Surrogate-model predictions

1. trigonal CaIr2P2(10-10)/orthorhombic CaH2(100): ML-predicted r2SCAN+rVV10 work of separation 1.49 J/m²
2. I41/a SrWO4(112) on I41/a SrZnF4(112): ML-predicted r2SCAN+rVV10 work of separation 1.18 J/m²
3. rhombohedral HgIn(10-14)/A15 Nb3Au(100): ML-predicted r2SCAN+rVV10 work of separation 2.62 J/m²
4. P-6m2 MoP(10-10) on Fm-3m Be2C(111): ML-predicted r2SCAN+rVV10 (remark: this method failed a lab check: work of separation) work of separation 1.01 J/m²
5. cubic LaNi2(111)/rock-salt NaI(100): ML-predicted r2SCAN+rVV10 (remark: this method failed a lab check: work of separation) work of separation 0.51 J/m²
6. orthorhombic RuB2(110)/bcc Nb(100): ML-predicted r2SCAN+rVV10 work of separation 4.81 J/m²
7. Fm-3m TiC(100) on P63/mmc Ti3SiC2(10-12): ML-predicted r2SCAN+rVV10 work of separation 3.29 J/m²
8. fcc Co(100)/cubic BaMoO3(110): ML-predicted r2SCAN+rVV10 work of separation 1.68 J/m²
9. α-V2C(110)/cubic Mo3Ga(110): ML-predicted r2SCAN+rVV10 work of separation 6.46 J/m²
10. B2 ErMg(100)/tetragonal Rb2HgO2(001): ML-predicted r2SCAN+rVV10 (remark: this method failed a lab check: work of separation) work of separation 1.07 J/m²
11. bcc Ta(110)/orthorhombic SrSi6N8(010): ML-predicted r2SCAN+rVV10 (remark: this method failed a lab check: work of separation) work of separation 3.5 J/m²
12. fcc Th(111)/fcc Pt(110): ML-predicted r2SCAN+rVV10 work of separation 5.6 J/m²
13. I4/mcm Co2B(110) on P63/mmc MoS2(0001): ML-predicted r2SCAN+rVV10 (remark: this method failed a lab check: work of separation) work of separation 1.74 J/m²
14. bcc V(100)/cubic GaSb(100): ML-predicted r2SCAN+rVV10 (remark: this method failed a lab check: work of separation) work of separation 3.13 J/m²
15. cubic ZrMo2(111)/cubic Na2S(111): ML-predicted r2SCAN+rVV10 (remark: this method failed a lab check: work of separation) work of separation 1.05 J/m²
16. hcp Lu(10-10)/orthorhombic Ba2ZnAs2(010): ML-predicted r2SCAN+rVV10 (remark: this method failed a lab check: work of separation) work of separation 1.15 J/m²
17. cubic FeCo(110)/tetragonal BaSrTi2O6(100) [perovskite (110)]: ML-predicted r2SCAN+rVV10 (remark: this method failed a lab check: work of separation) work of separation 1.52 J/m²
18. TaN(10-10) [P-6m2]/cubic LaPd3(100): ML-predicted r2SCAN+rVV10 work of separation 2.57 J/m²
19. cubic DyH2(111)/monoclinic NbTe2(20-1): ML-predicted r2SCAN+rVV10 work of separation 1.41 J/m²
20. hexagonal Pt2Ge(10-10)/tetragonal WSi2(101): ML-predicted r2SCAN+rVV10 work of separation 3.4 J/m²
21. Fm-3m CsF(110) on Fd-3m Gd2Sn2O7(110): ML-predicted r2SCAN+rVV10 work of separation 0.68 J/m²
22. Fm-3m Pb(100) on P63/mmc GaS(0001): ML-predicted r2SCAN+rVV10 (remark: this method failed a lab check: work of separation) work of separation 0.34 J/m²
23. fcc Al(110)/monoclinic Cu2GeSe3(010): ML-predicted r2SCAN+rVV10 (remark: this method failed a lab check: work of separation) work of separation 1.25 J/m²
24. hexagonal YB2(11-20)/bcc V(100): ML-predicted r2SCAN+rVV10 work of separation 3.43 J/m²
25. 413 MAX phase AlTi4N3(0001)/cubic ScPdSb(100): ML-predicted r2SCAN+rVV10 (remark: this method failed a lab check: work of separation) work of separation 2.8 J/m²
26. cubic Nb3Pt(100)/α-CdP2(100): ML-predicted r2SCAN+rVV10 (remark: this method failed a lab check: work of separation) work of separation 2.81 J/m²
27. Fm-3m LiF(100) on Fm-3m NaBr(100): ML-predicted r2SCAN+rVV10 work of separation 0.22 J/m²
28. tetragonal YSi2(001)/tetragonal Zr3Te(110): ML-predicted r2SCAN+rVV10 work of separation 3.71 J/m²
29. monoclinic BaBiO3(10-1)/chalcopyrite AgAlTe2(110): ML-predicted r2SCAN+rVV10 work of separation 1.55 J/m²
30. L12 NbIr3(100)/tetragonal BaWO4(001): ML-predicted r2SCAN+rVV10 (remark: this method failed a lab check: work of separation) work of separation 1.88 J/m²
31. NaCl-type ThGe(100)/β-PbF2(110): ML-predicted r2SCAN+rVV10 (remark: this method failed a lab check: work of separation) work of separation 1.03 J/m²
32. P6/mmm NdGa2(0001) on P-3m1 SrMg2As2(0001): ML-predicted r2SCAN+rVV10 (remark: this method failed a lab check: work of separation) work of separation 1.68 J/m²